Predictions of a model fitted to DFT for possibly hypothetical materials (not simulated directly)

- GeF₄ [#204], (310) facet, from the bulk band edges: ML-hybrid DFT (HSE06) ionization potential 12.1 eV
- CH₂ON₄ [#92], (210) facet, from the bulk band edges: ML-r2SCAN+rVV10 ionization potential 7.1 eV
- Ag2BiAsS4 [Imma], (001) surface, from the bulk band edges: ML-r2SCAN+rVV10 ionization potential 4.6 eV
- NaGaF₄ [#62], (011) facet, from the bulk band edges: ML-hybrid DFT (HSE06) ionization potential 10.7 eV
- BaYScS4 [P2/m], (001) surface, from the bulk band edges: ML-hybrid DFT (HSE06) ionization potential 2.8 eV
- Ga2GeO5 [P-1], (011) surface, from the bulk band edges: ML-hybrid DFT (HSE06) ionization potential 9.3 eV
- Ni₁₆MnSn₁₅O₄₈ [#146], (0001) facet, from the bulk band edges: ML-r2SCAN+U ionization potential 6.1 eV
- KSc₃Ta₂W₂O₁₆ [#13], (010) facet, from the bulk band edges: ML-hybrid DFT (HSE06) ionization potential 7.4 eV
- RuBiS [P21/c], (100) surface, from the bulk band edges: ML-hybrid DFT (HSE06) ionization potential 4.9 eV
- Ag₈SiS₆ [#31], (010) facet, from the bulk band edges: ML-DFT (r2SCAN) ionization potential 5.9 eV
- TlBiI₄ [#15], (001) facet, from the bulk band edges: ML-hybrid DFT (HSE06) ionization potential 6.6 eV
- CaSiF6 [Fm-3m], (211) surface, from the bulk band edges: ML-DFT (r2SCAN) ionization potential 10.1 eV
- Cu₂ScAlO₄ [#11], (110) facet, from the bulk band edges: ML-hybrid DFT (HSE06) ionization potential 5.3 eV
- BaSr(PO₄)F [#19], (012) facet, from the bulk band edges: ML-hybrid DFT (HSE06) ionization potential 7.0 eV
- ScSbTe₃ [#11], (100) facet, from the bulk band edges: ML-r2SCAN+rVV10 ionization potential 4.9 eV
- Rb2Ni2Cr3O12 [P213], (210) surface, from the bulk band edges: ML-DFT (r2SCAN) ionization potential 6.9 eV